Surrogate-model predictions

With ML-r²SCAN+rVV10, we obtain for the cubic Pt (111)/rhombohedral YOF (01-12) interface (remark: this method failed a lab check: work of separation) a W_sep of 1.16 J/m².
Calculations on the hexagonal Pt2Ge (10-11)/tetragonal Bi2O2Te (101) interface with ML-r²SCAN+rVV10 (remark: this method failed a lab check: work of separation) yield a W_sep of 1.21 J/m².
Calculations on the cubic MgAg (110)/cubic LaBi (100) interface with ML-r²SCAN+rVV10 yield a W_sep of 1.21 J/m².
Calculations on the cubic Nb3Pt (110)/cubic CsBr (110) interface with ML-r²SCAN+rVV10 (remark: this method failed a lab check: work of separation) yield a W_sep of 0.89 J/m².
Calculations on the cubic Rh (110)/tetragonal AgAuF4 (100) interface with ML-r²SCAN+rVV10 (remark: this method failed a lab check: work of separation) yield a W_sep of 1.75 J/m².
With ML-r²SCAN+rVV10, we obtain for Pm-3n Nb3Sn(100) on I222 Ag2BaSnSe4(001) (remark: this method failed a lab check: work of separation) a W_sep of 2.29 J/m².
Calculations on the tetragonal LaOBr (001)/cubic CsAu (100) interface with ML-r²SCAN+rVV10 yield a W_sep of 0.38 J/m².
With ML-r²SCAN+rVV10, we obtain for I4/mcm TiSb2(110) on C2/m TaTe2(20-1) a W_sep of 0.68 J/m².